- Y8Be9NiGe3Ru3 (P-1): ML-r²SCAN Young's modulus 125 GPa
- HfZrIn (I4mm): ML-r²SCAN cohesive energy with spin-orbit coupling 4.92 eV/atom
- TiMnPt<sub>2</sub> (P4/mmm, #123), neutral Mn vacancy: ML-r²SCAN change of the net moment by a vacancy -2.368 μB
- MgZrScVIr (Amm2, #38): ML-r²SCAN interband ε2 (0.5 eV) 57